* BaAgScSe3 (P21/m, no. 11), F on the Se site (FSe): ML-r2SCAN+rVV10 with HSE06 band edges (remark: further charges may be stable) transition level above valence band (+1/0) 1.4 eV
* In3GaO6 (R-3, no. 148), pair of Ga_In and In_Ga antisite defects, charge: 0: ML-r²SCAN energy to exchange two nearby atoms 0.6 eV
* C7H8MnN4O3 (P-1): ML-HSE estimated band gap 3.1 eV
* amorphous Ge79As21 oxide: ML-r2SCAN+rVV10 (remark: a learned potential made the glass) Young's modulus 43 GPa
* (1 0 0)-oriented Li2Ni23O24 surface (P2/m, no. 10): ML-r²SCAN surface energy 1.1 J/m²
* (1 0 0)-oriented Na6Mg2Be3Ag4F20 surface (Pnma, no. 62), from the bulk band edges: ML-HSE ionization potential 7.0 eV
* Zn2Mn3O8 (P-6m2, no. 187): ML-HSE electronic permittivity 5.7
* Sr6La2FeRu7 (R-3m, no. 166): ML-r²SCAN energy of formation 0.1 eV per atom